Li2MnSnO4 [Pc], O vacancy, in the growth that favours it most / ML-r²SCAN with HSE06 band edges (remark: further charges may be stable) / formation energy with the Fermi level at midgap 1.01 eV
In2Rh2Sb [P63/mmc], (10-10) surface / ML-r2SCAN / workfunction 4.40 eV
IrLa2Si2 [C2/m] / ML-r2SCAN / estimated electronic band gap 0.00 eV
CoNiSr [P42/mmc], (101) surface / ML-PBEsol / workfunction 2.62 eV